Estimated by a model fitted to DFT

At the estimated r2SCAN+rVV10 level, Ge2As2Te5 (0001) (P-3m1) covered by V (100) (Im-3m) (remark: this method failed a lab check: work of separation) shows a work of separation of 2.56 J m-2. According to estimated r2SCAN+rVV10, Li3Sb (111) (Fm-3m) covered by Pd (111) (Fm-3m) (remark: this method failed a lab check: work of separation) has a work of separation of 1.93 J m-2. According to estimated r2SCAN+rVV10, Pm-3m NiAl(110) on Pm-3m Pd3Sn(100) has a work of separation of 3.67 J m-2. At the estimated r2SCAN+rVV10 level, NdScO3 (100) (Pnma) covered by NiB (111) (Cmcm) (remark: this method failed a lab check: work of separation) shows a work of separation of 1.58 J m-2.